These calculated values have been blurred a little, so none is exact

Formula	Symmetry	Case	Method	Remark	Result
wurtzite BeO	-	Li(Be) diffusing via V(Be) [-3]	approximate r2SCAN	The guest and the vacancy have formal charges of one sign, so they may repel, and be kept together only by the definition	activation energy for migration (within the (0 0 1) plane) 1.13 eV
cubic BN	-	S on the N site paired with a N vacancy [+2]	approximate HSE06	-	kinetic barrier to long-range diffusion (in all three dimensions) 7.14 eV
ZrO2	-	S on the O site paired with a O vacancy in the 0 charge state, monoclinic	approximate r2SCAN	In HSE06, in the smaller cell, the end of a hop relaxed to below the form that HSE06's barrier counts from, so that barrier may be too low by about 0.1 eV	migration enthalpy (along [0 1 0]) 2.37 eV
Sc2O3	Ia-3	Be migration by the vacancy mechanism, bixbyite, on Sc's site, paired with a vacancy of Sc, charge -4	approximate r2SCAN	The guest and the vacancy have formal charges of one sign, so they may repel, and be kept together only by the definition	migration barrier (in all three dimensions) 1.91 eV
YOF	R-3m	Si hopping via vacancies, rhombohedral, on Y's site, paired with a vacancy of Y, charge -2	approximate r2SCAN	-	migration barrier (within the (0 0 1) plane) 2.93 eV
rhombohedral LaAlO3	-	mobile interstitial Ga in the +3 charge state	approximate r2SCAN	-	energy barrier for diffusion (excluding formation) (along [1 2 -1]) 0.72 eV